compound; functional; remark; reversible work per unit area to separate the interface into two free surfaces [J/m2]
CuAu(101) on BaO-ended BaZrO3(001) (cubic perovskite structure); ML-r²SCAN+rVV10; this method failed a lab check; 0.80
Sb(0001) on Ti2N(111) (anti-rutile structure); ML-r²SCAN+rVV10; this method failed a lab check; 1.31
Al(111)–CeO2(111) (fluorite structure) interface; ML-r²SCAN+rVV10; this method failed a lab check; 1.73
Co(0001)–TiN(001) (rock salt structure) interface; ML-r²SCAN+rVV10; this method failed a lab check; 2.53
Al(111)–Si-terminated Ti3SiC2(0001) (312 MAX structure) interface; ML-r²SCAN+rVV10; this method failed a lab check; 2.33
Be(0001)–CaF2(110) (fluorite structure) interface; ML-r²SCAN+rVV10; this method failed a lab check; 0.47
V(110)–LaOCl(001) (matlockite structure) interface; ML-r²SCAN+rVV10; this method failed a lab check; 0.88
Os(0001)–MoSi-terminated Mo3Si(001) (A15 structure) interface; ML-r²SCAN+rVV10; this method failed a lab check; 4.77